Formula; Space group; System; Theory; Remark; Result
Eu6In5N; R-3c; (10-14) surface; ML-r2SCAN meta-GGA; -; surface energy γ 0.74 J/m^2
Mn2CF7; C2/c; -; ML-r2SCAN+rVV10; -; incompressibility 40.4 GPa
amorphous Hf85Ag15 oxide; -; -; ML-r2SCAN meta-GGA; a learned potential made the glass; static dielectric constant 19.6
MgSn(GaO3)2; R-3; N on O's site; ML-DD-RSH-CAM; further charges may be stable; (0/-1) charge transition level above the VBM 3.95 eV
palladium(111) coating on zinc blende-type silicon carbide (110); -; -; ML-r2SCAN+rVV10 with HSE06 band edges; -; Schottky barrier height for electrons 0.89 eV
71.8SrO–28.2La2O3 glass (mol%); -; -; ML-r2SCAN+rVV10; a learned potential made the glass; ΔEf -3.23 eV/atom
BeAl2SiAs4; I-4; -; ML-r2SCAN meta-GGA; without LO-TO splitting; maximum zone-center phonon frequency (no LO-TO splitting) 489 1/cm
rhodium monotelluride (RhTe); Pnma; -; ML-r2SCAN meta-GGA; -; incompressibility 122 GPa
Cs3Pa4Br3O19; R3m; -; ML-GW (G₀W₀@r2SCAN); -; estimated electronic band gap 5.15 eV
single-layer tungsten disulfide covered by amorphous SnSrO3; -; -; ML-r2SCAN with hybrid band edges; "a learned potential made the glass; this method failed a lab check"; conduction band offset (barrier for electrons) 1.04 eV
film of bismuth vanadate (11-1) [C2/c] on Cs2PtC2(10-10) [P-3m1]; -; -; ML-r2SCAN+rVV10 with HSE06 band edges; -; valence band offset ΔEv (positive if lower in Cs2PtC2) -2.56 eV
RhW in contact with amorphous zirconia, interfacial oxygen 2 nm⁻²; -; -; ML-r2SCAN meta-GGA; "a learned potential made the glass; this method failed a lab check"; metal gate effective work function 4.37 eV
film of lead titanate (100) [P4mm] on lead sesquioxide (100) [P2_1/c]; -; -; ML-r2SCAN+rVV10 with HSE06 band edges; -; valence band offset ΔEv (positive if lower in Pb2O3) 0.23 eV
amorphous Si62Al32Ti6 oxide; -; -; ML-r2SCAN meta-GGA; a learned potential made the glass; formation energy E_f -2.97 eV/atom
carbon(100) [Fd-3m] grown on TbMg(100) [Pm-3m]; -; -; ML-r2SCAN+rVV10; this method failed a lab check; work of separation 4.51 J/m^2
YCu3O3; R-3c; (01-18) surface; ML-r2SCAN+rVV10; -; surface energy γ 0.97 J/m^2
silver(111) coating on V-terminated trivanadium silicide (111); -; -; ML-r2SCAN+rVV10; this method failed a lab check; work of separation 2.55 J/m^2
AlRh5Pd6; Immm; -; ML-r2SCAN meta-GGA; -; heat of formation -0.11 eV/atom
KGeTaO5; C2/c; -; ML-r2SCAN meta-GGA; -; heat of formation -2.53 eV/atom
Ti3Sc4; Immm; (001) surface; ML-r2SCAN meta-GGA; -; work function φ 3.36 eV
film of indium arsenide (110) [F-43m] on yttrium oxyfluoride (0001) [R-3m]; -; -; ML-r2SCAN+rVV10 with HSE06 band edges; -; valence band offset ΔEv (positive if lower in YOF) 3.00 eV
Ho3O4Cl; C2/c; temperature: 300; ML-r2SCAN meta-GGA; -; κL (avg., isotopically pure, 300 K, r2SCAN-BTE) 4.6 W/(m K)
HfPd2Al3; P6/mmm; -; ML-r2SCAN meta-GGA; -; incompressibility 151 GPa
amorphous Si26As26Se48; -; -; an ML model of a learned potential; -; volumetric mass density 3.42 g/cm^3
amorphous Zr35Hf34Cr31 oxynitride with 17% N; -; -; ML-r2SCAN+rVV10; a learned potential made the glass; Young's modulus 136 GPa
lanthanum scandate (LaScO3); R3c; neutral vacancy on the Sc sublattice, μ_Sc at the Sc-rich limit; ML-r2SCAN meta-GGA; -; ΔEf 13.54 eV
Mg23Zn8ReTe32; P-42m; -; ML-HSE06 hybrid DFT; -; estimated electronic band gap 1.69 eV
Sr4Ni; Pm-3m; -; ML-r2SCAN meta-GGA; -; plasma frequency 2.73 eV
Au with Zr in solid solution (800 K); -; -; ML-r2SCAN meta-GGA; -; grain-boundary segregation free energy ΔG_seg -0.18 eV
ZrVO4(110) slab; I4_1md; from the bulk band edges; ML-HSE06 hybrid DFT; -; VBM depth below vacuum 7.20 eV
Zr4TaRh5; P4/mmm; Zr_Ta + Ta_Zr antisite pair, charge: 0; ML-r2SCAN meta-GGA; -; formation energy of a pair of neighbouring anti-site defects -0.18 eV
2L-Pd3Pb2S2; -; -; ML-r2SCAN+rVV10; this method failed a lab check; work of separation 0.521 J/m^2